Properties predicted by machine learning for known or invented materials (not first-principles results):

Cu-Ta compound Cu₃Ta (Pm-3n), (221)-oriented surface by ML-r²SCAN+rVV10 → work function 4.5 eV
La2CaZnSe5 (Cmc21), (100) surface, from the bulk band edges by ML-HSE06 → valence band maximum below the vacuum level 5.2 eV
AlF₃(01-12)/Bi₁₂GeO₂₀(100) heterojunction, fit 2 by ML-r²SCAN+rVV10 with HSE06 band edges → valence-band offset (AlF₃ minus Bi₁₂GeO₂₀) -4.5 eV
N16H12 (P21/c) by ML-r²SCAN+rVV10 → E_f 0.0 eV atom⁻¹
V4As3 on BP(110) by ML-r²SCAN with HSE06 band edges (remark: this method failed a lab check) → n-type SBH 1.3 eV
body-centered tetragonal In, single platinum impurity atom by ML-r2SCAN → solution energy relative to the elemental solute -0.4 eV
MgN2 (Imma) by ML-r2SCAN → room-temperature resistivity 32 micro-ohm cm
lanthanum tin platinum oxide (La₂Sn₆Pt₃O₁₄) (P1) by ML-r²SCAN+rVV10 → shear modulus G 35 GPa